Q: What does ML-DFT-r2SCAN give for Sr2Sc2O5 (space group Ima2, orthorhombic)?
A: The maximum d_33 over all directions is 5 pC/N.

Q: What does ML-r2SCAN+U and HSE06 give for K2NpF6 (space group P-62m, hexagonal)?
A: The maximum d_33 over all directions is 6 pC/N.

Q: What does ML-r2SCAN+U and HSE06 give for MgYMnNbO6 (space group Pc, monoclinic)?
A: The maximum d_33 over all directions is 5 pC/N.

Task: estimate the ML-DFT-r2SCAN result for NaLi3Lu4Mo8O32 (space group I-4).
Answer: maximum d_33 over all directions 2 pC/N

Task: estimate the ML-DFT-r2SCAN result for Rb2Ca2(CO3)3 (space group R3, rhombohedral).
Answer: maximum d_33 over all directions 7 pC/N

Task: estimate the ML-DFT-r2SCAN result for Ca11GaSb9 (space group Iba2).
Answer: maximum d_33 over all directions 8 pC/N

Task: estimate the ML-DFT-r2SCAN result for NaCaBe2(AlO3)2F (space group Cc, monoclinic).
Answer: maximum d_33 over all directions 3 pC/N

Task: estimate the ML-r2SCAN+rVV10 and r2SCAN result for Mg2HgZnSe4 (space group I-42m, tetragonal).
Answer: maximum d_33 over all directions 5 pC/N

Task: estimate the ML-DFT-r2SCAN result for Al2AsSb (space group P-4m2).
Answer: maximum d_33 over all directions 1 pC/N

Task: estimate the ML-DFT-r2SCAN result for LaGa3O6 (space group Cm, monoclinic).
Answer: maximum d_33 over all directions 19 pC/N

Task: estimate the ML-DFT-r2SCAN result for HgW2Se2S2 (space group Pm, monoclinic).
Answer: maximum d_33 over all directions 3 pC/N

Task: estimate the ML-DFT-r2SCAN result for NbIn6Cu3Se2S11 (space group Fmm2, orthorhombic).
Answer: maximum d_33 over all directions 5 pC/N

Task: estimate the ML-r2SCAN+rVV10 and r2SCAN result for GaSi4As (space group P63mc).
Answer: maximum d_33 over all directions 0 pC/N

Q: What does ML-r2SCAN+U and HSE06 give for MgY2MoO6 (space group P1)?
A: The maximum d_33 over all directions is 4 pC/N.

Q: What does ML-r2SCAN+U and HSE06 give for Ba2MgTiO5 (space group Ima2, orthorhombic)?
A: The maximum d_33 over all directions is 14 pC/N.

Task: estimate the ML-DFT-r2SCAN result for Li2BaHfS4 (space group I-42m, tetragonal).
Answer: maximum d_33 over all directions 6 pC/N

Q: What does ML-r2SCAN+rVV10 and r2SCAN give for InGa4As5 (space group Imm2, orthorhombic)?
A: The maximum d_33 over all directions is 2 pC/N.

Q: What does ML-DFT-r2SCAN give for BaMg2CrN4 (space group Pmn2_1, orthorhombic)?
A: The maximum d_33 over all directions is 7 pC/N.

Task: estimate the ML-r2SCAN+rVV10 and r2SCAN result for Rb4SrSn3S9 (space group R3).
Answer: maximum d_33 over all directions 8 pC/N

Task: estimate the ML-DFT-r2SCAN result for ScGeTaO6 (space group P4_2nm, tetragonal).
Answer: maximum d_33 over all directions 3 pC/N

Task: estimate the ML-r2SCAN+rVV10 and r2SCAN result for C6H15BrN3LiO3 (space group P31c, trigonal).
Answer: maximum d_33 over all directions 2 pC/N

Q: What does ML-DFT-r2SCAN give for RbAu(ClO3)4 (space group C2)?
A: The maximum d_33 over all directions is 8 pC/N.

Q: What does ML-DFT-r2SCAN give for Hf2ZrTi2SnO12 (space group P2_1, monoclinic)?
A: The maximum d_33 over all directions is 5 pC/N.

Task: estimate the ML-DFT-r2SCAN result for Na3La3O4(OH)4 (space group Cc, monoclinic).
Answer: maximum d_33 over all directions 6 pC/N